Calculated results with some random noise added

| compound | symmetry | case | functional | remark | result |
|---|---|---|---|---|---|
| alpha-Al2O3 | - | (Va_O + C_O) complex | approximate DFT-HSE06 | - | trap level Et − Ev (+/0) 4.3 eV |
| 4H-SiC | P6_3mc | (C_i + As_Si) complex | approximate DFT-HSE06 | - | trap level Et − Ev (+/0) 1.76 eV |
| HfO2 | Pca21 | Si on Hf's site | approximate DFT-HSE06 | - | trap level Et − Ev (+/0) 1.22 eV |
| C | Fd-3m | (Sn_C + Mg_C) complex | approximate DFT-HSE06 | - | trap level Et − Ev (-/2-) 4.98 eV |
| zinc-blende GaAs | F-43m | (Va_As + N_As) complex | approximate DFT-HSE06 | N_As–v_As(-3) can rearrange into a lower defect; N_As–v_As can rearrange into a lower defect; at or just beyond a band edge in HSE06 | trap level Et − Ev (-/3-) 1.1 eV |
| bixbyite In2O3 | Ia-3 | Mo on In's site next to Si on In's site | approximate DFT-HSE06 | - | trap level Et − Ev (3+/2+) 2.05 eV |
| beta-Ga2O3 | C2/m | Sn on Ga's site next to a vacancy of Ga | approximate DFT-HSE06 | Sn_Ga–v_Ga can rearrange into a lower defect | trap level Et − Ev (0/2-) 1.87 eV |
| baddeleyite (ZrO2) | - | (Ti_Zr + Sc_Zr) complex | approximate DFT-HSE06 | - | trap level Et − Ev (0/-) 0.29 eV |